Estimates for ideal, clean interfaces

At the ML-predicted r2SCAN+rVV10 level, a TmTl(110)/ferroelectric orthorhombic ZrO₂(210) junction (remark: this method failed a lab check: work of separation) shows a W_sep of 1.9 J/m2.